A fitted model's guesses for materials that may not exist:

We ran ML-DFT-r2SCAN on ZrHg3 (space group P63/mmc) and found that its mean sound speed is 1.49 km/s. When Pd₂ZnCa₃ (space group Pmc2₁) is calculated with ML-DFT-r2SCAN, the interband ε2 (2 eV) is 9.8. When Li₄Ge₅O₁₂ (space group P1̄) is calculated with ML-DFT-HSE06, the birefringence is 0.039. We ran ML-r²SCAN+rVV10 on I4/mmm TaNi2(110) on Fm-3m Au(100) and found that its contact potential is -0.26 eV.